Surrogate-model predictions

surrogate HSE06 predicts that a complex of iron at an aluminum site and a hydrogen atom at an interstitial site in wurtzite AlN (P63mc) has a fixed-charge binding energy (q = 0) of 1.68 eV.
estimated HSE06 gives a F_N substitution next to a V_N vacancy in wurtzite GaN a neutral binding energy of 0.84 eV.